Properties predicted by machine learning for real and hypothetical materials (not calculations)

We ran ML-r2SCAN on amorphous Hf17Si8.5Ti4.4La4.1O66 (remark: a learned potential made the glass) and found that its static k value is 15.4. We ran ML-r2SCAN on glassy silicon titanium oxide (Ti/(Si+Ti) = 0.04) (remark: a learned potential made the glass) and found that its static k value is 3.88. When amorphous Al20Hf18.5O50.4N11.1 is calculated with ML-r2SCAN (remark: a learned potential made the glass), the static k value is 14.9. We ran ML-r2SCAN on amorphous O71Ti29 at 2.608 g/cm³ (remark: a learned potential made the glass) and found that its static k value is 28.9. We ran ML-r2SCAN on amorphous bismuth-selenium (63 at.% Bi and 37 at.% Se) (remark: a learned potential made the glass) and found that its static k value is 36.6. When amorphous Al12.8Hf9.3Ta9Y3.5O65.5 is calculated with ML-r2SCAN (remark: a learned potential made the glass), the static k value is 15.2. We ran ML-r2SCAN on amorphous germanium-tellurium-selenium-sulfur (21 at.% Ge, 46 at.% Te, 28 at.% Se and 5 at.% S) (remark: a learned potential made the glass) and found that its static k value is 16.4. When amorphous P63Al27In10 oxide is calculated with ML-r2SCAN (remark: a learned potential made the glass), the static k value is 5.29.